Calculated results with some random noise added

HfZrO4 (space group Pc), Y on Hf's site next to Y on Zr's site, an ordered alloy
functional: approximate HSE06
remark: the host may rearrange around Y_Hf–Y_Zr(+2); the host may rearrange around Y_Hf(+1); the host may rearrange around Y_Zr(+1)
binding energy (energy cost of separating the pair) for Y$_{Hf}$ (q = +1) + Y$_{Zr}$ (q = +1) ⇌ (Y$_{Hf}$–Y$_{Zr}$) (q = +2): 0.33 eV

zinc-blende GaAs (space group F-43m, no. 216), Si substituting for Ga next to In substituting for Ga
functional: approximate HSE06
binding energy (energy cost of separating the pair) for neutral pair from neutral constituents: 0.18 eV

tetragonal rutile SnO$_2$, tin–oxygen divacancy
functional: approximate HSE06
remark: the host may rearrange around v_O–v_Sn(+1); v_O–v_Sn can rearrange into a lower defect; the host may rearrange around v_Sn(-1); v_Sn can rearrange into a lower defect
binding energy (energy cost of separating the pair) for V$_{O}$ (q = +2) + V$_{Sn}$ (q = -1) ⇌ (V$_{O}$–V$_{Sn}$) (q = +1): 3.19 eV

bixbyite In2O3 (space group Ia-3), W on In's site next to Zr on In's site
functional: approximate HSE06
binding energy (energy cost of separating the pair) for W$_{In}$ (q = +3) + Zr$_{In}$ (q = +1) ⇌ (W$_{In}$–Zr$_{In}$) (q = +4): -0.98 eV

α-quartz SiO$_2$ (space group P3$_2$21, no. 154), missing O atom next to Al substituting for Si
functional: approximate HSE06
binding energy (energy cost of separating the pair) for Fermi level at the conduction band minimum: -0.09 eV

monoclinic HfO$_2$ (space group P2$_1$/c, no. 14), Sr substituting for Hf next to Sn substituting for Hf
functional: approximate HSE06
remark: the host may rearrange around Sn_Hf–Sr_Hf(+1); a lower state of Sn_Hf–Sr_Hf(+1) may be missing; the host may rearrange around Sr_Hf(+1)
binding energy (energy cost of separating the pair) for Sn$_{Hf}$ (q = 0) + Sr$_{Hf}$ (q = +1) ⇌ (Sn$_{Hf}$–Sr$_{Hf}$) (q = +1): 0.29 eV

wurtzite GaN (space group P6$_3$mc, no. 186), F substituting for N next to As substituting for N
functional: approximate HSE06
binding energy (energy cost of separating the pair) for As$_{N}$ (q = 0) + F$_{N}$ (q = 0) ⇌ (As$_{N}$–F$_{N}$) (q = 0): 1.07 eV

rutile TiO2 (space group P42/mnm), Al on Ti's site next to Mg on Ti's site
functional: approximate HSE06
remark: sensitive to the host's soft mode
binding energy (energy cost of separating the pair) for Fermi level in the middle of the gap: 0.18 eV